Estimated by a model fitted to DFT

Task: estimate the ML-predicted HSE result for the Be<sub>i</sub>–Cu<sub>i</sub> complex in HfO<sub>2</sub> (hafnia) (space group Pca2<sub>1</sub>, no. 29).
Answer: E<sub>bind</sub> (positive means attraction) for (Be<sub>i</sub>-Cu<sub>i</sub>)[4+] formed from Be<sub>i</sub>[2+] + Cu<sub>i</sub>[2+] -0.55 eV

Task: estimate the ML-HSE result for the Cu<sub>Ti</sub>–In<sub>Ti</sub> complex in anatase (titania).
Answer: E<sub>bind</sub> (positive means attraction) for (Cu<sub>Ti</sub>-In<sub>Ti</sub>)[−] formed from Cu<sub>Ti</sub>[0] + In<sub>Ti</sub>[−] 0.36 eV

Task: estimate the estimated r²SCAN result for arsenic diffusing interstitially in tetragonal zirconium dioxide (charge state +1).
Answer: migration barrier 1.54 eV

Q: What does surrogate HSE give for the B<sub>Si</sub>–I<sub>O</sub> complex in low quartz (silicon dioxide)?
A: The E<sub>bind</sub> (positive means attraction) for (B<sub>Si</sub>-I<sub>O</sub>)[−] formed from B<sub>Si</sub>[−] + I<sub>O</sub>[0] is 1.09 eV.